Approximate values from a learned model for real and hypothetical materials (not simulated directly)

Calculations on the (110) face of GaCuIr<sub>2</sub> (space group Fm-3m) with ML-r2SCAN meta-GGA yield an E<sub>vac</sub> − E<sub>F</sub> of 5.09 eV.
Calculations on the dilute limit of P doping in fcc Ag with ML-r2SCAN meta-GGA yield an E<sub>sol</sub> relative to the pure solute element of 0.77 eV.